Estimates, from a fitted model

Columns: ML-estimated fundamental band gap [eV]; ML-estimated bulk modulus [GPa]
CrBi2O6 1.71 55
Al4HgS8Zn 3.22 62
HoV2BiO8 2.64 118
CoMn2(AsO4)2 3.21 88
Sr0.98La0.02ZrO3 5.63 154
Rb2Tl2Pd3Cl10 1.92 15.3
Zn0.73Cd0.27Te 1.99 47.0
Sr2GeTe2S2 1.49 35.2
Mn2I2TeF4 2.75 25.2
Pb0.16Sn0.84Se 0.45 43.6
Al6SbP5 1.85 83
BiSI0.29Cl0.71 1.73 28.2
Ag2SI6 1.74 15.8
Ga0.4In0.6Nb4S8 0.13 86
ZnAlGaSe2O2 (P1) 3.21 63
GdNbO3F2 4.32 108
Ba2Y2Bi2S3O5 2.17 66
Te0.82WSe1.18 1.22 45.8
Ba0.8Cu1.2TaCoO6 1.74 126
BaCa5O6 5.85 104
Sr2V2Se3S15 1.43 22.1
CaCuSBr 3.03 44.0
ReP2 (Pa-3) 0.50 219
CuB0.4N2.6 2.97 45.1